These calculated values have been blurred a little, so none is exact

[approximate HSE06] HfO2 (Pca21), La on Hf's site next to N on O's site: binding energy at E_F = the conduction band's bottom = -0.28 eV
[approximate HSE06] wurtzite GaN, C on N's site next to Cd on Ga's site: reaction energy gain for C_N(0) + Cd_Ga(-1) → C_N–Cd_Ga(-1) = 0.37 eV
[approximate HSE06] α-Al2O3, C substituting for O paired with Zr on the Al sublattice at nearest-neighbour distance (remark: C_O–Zr_Al(-2) is lower with its parts further apart; C_O–Zr_Al(-2) has rearranged away from the named sites; the host may rearrange around C_O–Zr_Al(-2)): position of the -1/-2 level above the VBM = 7.21 eV
[approximate HSE06] ZrO2 (P21/c), interstitially diffusing Fe with charge 0, monoclinic, unpaired electrons: 2: rate-limiting migration barrier (within the (1 0 0) plane) = 1.92 eV